Surrogate-model predictions for real and hypothetical materials:

formula, symmetry, functional, result
BaPt2C3, Cmcm, ML-r2SCAN meta-GGA, colour CIELAB (L*) 68.1
LaMgPd2Ge2, P-3m1, ML-r2SCAN meta-GGA, net moment 0.000 μB/atom